Predictions of a model fitted to DFT for known or invented materials

cubic Cu₃NbSe₄(110) deposited on rhombohedral CaCN₂(011̄2); ML-r2SCAN+rVV10; interface dipole (ID) 0.82 eV
hexagonal Hf(0001) deposited on fergusonite PrNbO₄(221̄); ML-r2SCAN+rVV10; interface dipole (ID) 1.20 eV
orthorhombic LaAsTe(100) deposited on cubic BaSnO₃(100); ML-r2SCAN+rVV10; interface dipole (ID) -1.16 eV
R-3m LiRhO2(10-14) on Fm-3m Li2Se(111); ML-r2SCAN+rVV10; interface dipole (ID) 0.78 eV
cubic OsSi(100) deposited on cubic ErNiSb(110), coincidence cell 2; ML-r2SCAN+rVV10; interface dipole (ID) 1.14 eV
rhombohedral Al₄C₃(0001) deposited on cubic SrTiO₃(100); ML-r2SCAN+rVV10; interface dipole (ID) -0.17 eV
hexagonal HfB₂(0001) deposited on hexagonal CdS(0001)A, coincidence cell 3; ML-r2SCAN+rVV10; interface dipole (ID) 0.17 eV
cubic La₂Hf₂O₇(110) deposited on anti-Ruddlesden–Popper Ca₄Bi₂O(001); ML-r2SCAN+rVV10; interface dipole (ID) -1.23 eV
hexagonal GaN(101̄0) deposited on trirutile MgSb₂O₆(001); ML-r2SCAN+rVV10; interface dipole (ID) -0.57 eV
tetragonal TeO₂(100) deposited on cubic GaAs(100); ML-r2SCAN+rVV10; interface dipole (ID) -0.84 eV
rock-salt InTe(110) deposited on PbFCl-type BaHBr(101); ML-r2SCAN+rVV10; interface dipole (ID) 0.29 eV
P63/mmc TlInS2(10-12) on Fm-3m CdF2(110); ML-r2SCAN+rVV10; interface dipole (ID) 0.43 eV
P-3m1 MgBr2(0001) on Pnnm In4Se3(010), fit 2; ML-r2SCAN+rVV10; interface dipole (ID) -0.20 eV
hexagonal La(0001) deposited on rhombohedral AgInO₂(011̄2); ML-r2SCAN+rVV10; interface dipole (ID) -0.83 eV
cubic MgPd(100) deposited on monoclinic BaBiO₃(201̄); ML-r2SCAN+rVV10; interface dipole (ID) 0.39 eV
rhombohedral IrF₃(011̄2) deposited on TiSi2-type RuAl₂(001), coincidence cell 2; ML-r2SCAN+rVV10; interface dipole (ID) 2.95 eV
tetragonal PbClF(001) deposited on tetragonal Pr₂O₂Te(103); ML-r2SCAN+rVV10; interface dipole (ID) 0.54 eV
cubic BeSe(111)A deposited on hexagonal BaAgSb(0001), coincidence cell 2; ML-r2SCAN+rVV10; interface dipole (ID) 1.67 eV
rhombohedral CaPtF₆(011̄2) deposited on hexagonal MgTe(101̄0); ML-r2SCAN+rVV10; interface dipole (ID) -0.30 eV
rhombohedral Th₃N₄(0001) deposited on zinc-blende BeTe(100), coincidence cell 2; ML-r2SCAN+rVV10; interface dipole (ID) -1.47 eV
orthorhombic PtSi(101) deposited on cubic Ge(111); ML-r2SCAN+rVV10; interface dipole (ID) 0.23 eV
cubic KMgF₃(100) deposited on tetragonal FeF₂(101); ML-r2SCAN+rVV10; interface dipole (ID) -0.81 eV
orthorhombic Nb₃B₄(001) deposited on tetragonal Ga₂AsP(100) [zincblende (110)]; ML-r2SCAN+rVV10; interface dipole (ID) -0.66 eV
rhombohedral Ti₈C₅(011̄2) deposited on tetragonal ZrO₂(100), coincidence cell 2; ML-r2SCAN+rVV10; interface dipole (ID) 1.25 eV